Calculated results with some random noise added

Within approximate HSE, Ga on Sn's site next to interstitial H in alpha-SnO (space group P4/nmm) is found to have a complex binding energy (positive if bound) for EF = Ev + Eg/2 of 2.36 eV.
Si on Al's site next to Zn on Al's site in wurtzite AlN (space group P63mc) was studied in approximate HSE, where its complex binding energy (positive if bound) for Si(Al)^{+1} + Zn(Al)^{0} ⇌ (Si(Al)-Zn(Al))^{+1} equals -0.09 eV.
A complex of a Ga dopant on a Ti site and an O vacancy in rutile titanium dioxide was studied in approximate HSE (remark: sensitive to the host's soft mode), where its complex binding energy (positive if bound) for neutral pair from neutral constituents equals 3.04 eV.
Within approximate HSE, a complex of a Ca dopant on a Zr site and a N dopant on an O site in monoclinic zirconia (space group P2_1/c, #14) (remark: the host may rearrange around Ca_Zr–N_O(0); the host may rearrange around Ca_Zr(0)) is found to have a complex binding energy (positive if bound) for neutral pair from neutral constituents of 2.69 eV.
P on Te's site next to a vacancy of Te in ZnTe (space group F-43m) was studied in approximate HSE (remark: P_Te–v_Te can rearrange into a lower defect; v_Te can rearrange into a lower defect), where its complex binding energy (positive if bound) for P(Te)^{-1} + V(Te)^{+2} ⇌ (P(Te)-V(Te))^{+1} equals 0.68 eV.
A complex of a Cl dopant on a C site and a P dopant on a C site in 4H-silicon carbide was studied in approximate HSE (remark: Cl_C–P_C(+4) may not be converged), where its complex binding energy (positive if bound) for p-type limit, EF = Ev equals -1.09 eV.
Within approximate HSE, a complex of a Ga-on-Zn antisite defect and a Li dopant on a Zn site in IGZO (space group P2/m, #10) (an ordered alloy) is found to have a complex binding energy (positive if bound) for neutral pair from neutral constituents of 2.69 eV.
O on F's site next to interstitial F in CaF2 (space group Fm-3m) was studied in approximate HSE, where its complex binding energy (positive if bound) for neutral pair from neutral constituents equals 2.46 eV.
Within approximate HSE, C on Al's site next to Zn on Al's site in alpha-Al2O3 (space group R-3c) is found to have a complex binding energy (positive if bound) for C(Al)^{+1} + Zn(Al)^{0} ⇌ (C(Al)-Zn(Al))^{+1} of 1.27 eV.
Within approximate HSE, a complex of a Sc dopant on a Mg site and an O vacancy in B1 magnesium oxide is found to have a complex binding energy (positive if bound) for neutral pair from neutral constituents of 0.65 eV.
Within approximate HSE, F on O's site next to S on O's site in α-quartz SiO2 (space group P3221) (remark: the host may rearrange around F_O(0)) is found to have a complex binding energy (positive if bound) for neutral pair from neutral constituents of 0.21 eV.
Au on Si's site next to interstitial H in diamond cubic Si (space group Fd-3m) was studied in approximate HSE, where its complex binding energy (positive if bound) for neutral pair from neutral constituents equals 1.56 eV.
Within approximate HSE, a complex of an O dopant on a S site and a Ta dopant on a W site in 2H-tungsten disulfide (space group P6_3/mmc, #194) is found to have a complex binding energy (positive if bound) for O(S)^{0} + Ta(W)^{-1} ⇌ (O(S)-Ta(W))^{-1} of 0.45 eV.
A complex of a Be dopant on a B site and a N vacancy in hexagonal boron nitride was studied in approximate HSE, where its complex binding energy (positive if bound) for neutral pair from neutral constituents equals 5.04 eV.
An oxygen divacancy in β-gallium oxide was studied in approximate HSE, where its complex binding energy (positive if bound) for V(O)^{0} + V(O)^{0} ⇌ (V(O)-V(O))^{0} equals 0.17 eV.
Within approximate HSE, a complex of an O vacancy and the H interstitial in HZO (space group Pc, #7) (an ordered alloy) is found to have a complex binding energy (positive if bound) for Fermi level at the host's own trapped hole's level of -0.33 eV.
Al on C's site next to Ge on C's site in C (space group Fd-3m) was studied in approximate HSE, where its complex binding energy (positive if bound) for Al(C)^{0} + Ge(C)^{0} ⇌ (Al(C)-Ge(C))^{0} equals -0.53 eV.
Within approximate HSE, Na on Zn's site next to a vacancy of Zn in zinc-blende ZnS (space group F-43m) (remark: Na_Zn–v_Zn can rearrange into a lower defect) is found to have a complex binding energy (positive if bound) for n-type limit, EF = Ec of -0.78 eV.
Within approximate HSE, Sb on Si's site next to interstitial H in zinc-blende SiGe (space group F-43m) (an ordered alloy) (remark: Sb_Si–H_i(0) can rearrange into a lower defect; Sb_Si–H_i can rearrange into a lower defect) is found to have a complex binding energy (positive if bound) for Sb(Si)^{+1} + H(i)^{-1} ⇌ (Sb(Si)-H(i))^{0} of 0.45 eV.
A complex of a N dopant on a S site and a Re dopant on a Mo site in 2H-molybdenum disulfide (space group P6_3/mmc, #194) was studied in approximate HSE (remark: the donor level of Re_Mo is probably too deep), where its complex binding energy (positive if bound) for EF = Ev + Eg/2 equals 0.73 eV.
A complex of a B dopant on a Si site and a B dopant on a Si site in sinoite (disilicon dinitride oxide) was studied in approximate HSE (remark: the host may rearrange around B_Si–B_Si(+1)), where its complex binding energy (positive if bound) for p-type limit, EF = Ev equals 1.58 eV.
Within approximate HSE, C on Si's site next to Ti on Si's site in β-Si3N4 (space group P63/m) is found to have a complex binding energy (positive if bound) for EF = Ev + Eg/2 of 0.13 eV.
Within approximate HSE, a complex of a Ca dopant on an Y site and a Si dopant on an Y site in bixbyite yttrium oxide (remark: some electrons of Si_Y(-2) may be the host's own) is found to have a complex binding energy (positive if bound) for n-type limit, EF = Ec of -0.07 eV.
Within approximate HSE, N on O's site next to Sr on Hf's site in HfO2 (space group Pca21) is found to have a complex binding energy (positive if bound) for N(O)^{+1} + Sr(Hf)^{-2} ⇌ (N(O)-Sr(Hf))^{-1} of 0.49 eV.